Rough figures, taken from calculations and perturbed at random.

The approximate r2SCAN prediction for the impurity-induced band-offset change (Ge minus Si) of interstitial O at the Ge/Si(110) interface (0.8×10¹⁴ per cm²) is -0.01 eV.
Approximate HSE06 | the (Hᵢ–Zn_Al) defect complex in aluminium nitride | E_bind (positive if bound) for (Zn_Al-Hᵢ)• formed from Zn_Al× + Hᵢ• | about 0.8 eV
With the approximate HSE06 functional, the E(impurity in Ge) − E(impurity in Si) for thallium substituted for germanium or silicon at the interface of Ge grown on Si(001) (1.69×10¹⁴ per cm²) works out to about -0.50 eV.
Within approximate r2SCAN, the segregation energy from bulk Si for N in place of Ge or Si at the interface of Si on Si0.75Ge0.25(001) (0.83×10¹⁴ per cm²) (remark: another sort of site lies lower; the alloy is an ordered stand-in; a nearly equal site gives another shift) comes to about -0.15 eV.
Evaluating the lowest energy found at a separation of 4.33 Å relative to the nearest-neighbor pair (charge state -1) for the (F_O–C_O) defect complex in cubic diindium trioxide with approximate r2SCAN gives 0.72 eV.
Our approximate r²SCAN+rVV10 estimate of the work of separation for P6/mmm SrAg5(0001) on C2/m Hf2Te(100) is 2.0 J/m2.
Next is substitutional Sb on Si site 1 (2 Ge and 2 Si neighbors) in layer 1 of the a-Ti₀.₅₀(Si,Ge)0.50/Si₀.₅Ge₀.₅ interface (sample 11), where approximate HSE06 + spin-orbit coupling puts the n-SBH change at -0.53 eV.
For the (v_O–Sn_Si) defect complex in low quartz (silicon(IV) oxide) (remark: the host may rearrange around Sn_Si–v_O(-2)), the transition level ε(-/2-) measured from the VBM at the approximate PBE0 level of theory is about 6.91 eV.
Evaluating the valence band offset ΔE_v (positive if lower in InSe) for InSe on HfNBr (remark: this method failed a lab check: barrier for holes) with approximate r²SCAN+rVV10 with HSE06 band edges gives about -0.13 eV.
Based on approximate r2SCAN, the migration barrier in the (0 0 1) plane for vacancy-mediated chlorine diffusion on the oxygen sublattice in tetragonal tin(II) oxide (P4/nmm, no. 129, q = +3) (remark: The lowest form's or the saddle's largest moves, in the smaller cell and then in HSE06, add up to over 0.8 Å, so HSE06's value is less sure) is estimated at 0.76 eV.
Applied to Te replacing As or P at the interface of In₀.₅Ga₀.₅P grown on GaAs(001) (0.78×10¹⁴ per cm²), approximate r2SCAN gives the E_seg (relative to bulk In₀.₅Ga₀.₅P) as -0.1 eV.
For a system consisting of Ccce AuSn4(001) on P-3m1 La2O3(0001) (remark: this method failed a lab check: a barrier's change between two metals on one substrate), the approximate r²SCAN+rVV10 with HSE06 band edges n-type SBH is about 2.5 eV.
We report the approximate r2SCAN relative energy (Sb site in bulk-like GaSb vs. main interface site) for S incorporated on the Sb sublattice at the InAs-on-GaSb(001) interface (1.33×10¹⁴ per cm²) as about 0.33 eV.
The entry for vacancy-mediated copper diffusion on the gold sublattice in gold records the approximate r2SCAN vacancy–solute binding energy (positive values indicate attraction) as about 0.05 eV.
For the Ta host with Au solute at T = 650 K, the approximate r2SCAN grain boundary segregation free energy is about -0.50 eV.
